1. In(101)/Ti-terminated tetragonal perovskite-structured PbTiO3(100) interface: ML-r²SCAN+rVV10 with HSE06 band edges electron Schottky barrier 0.6 eV